In0.125Ga0.875As0.625Sb0.375/CdS0.6875Se0.3125 on GaSb(110) by ML-HSE06 with spin–orbit coupling (remark: this method failed a lab check) => CBO (CdS₀.₆₈₇₅Se₀.₃₁₂₅ − In₀.₁₂₅Ga₀.₈₇₅As₀.₆₂₅Sb₀.₃₇₅) 0.05 eV
CeMoB4 in Pbam, (110) surface by ML-r²SCAN => γ_surf 2.49 J m⁻²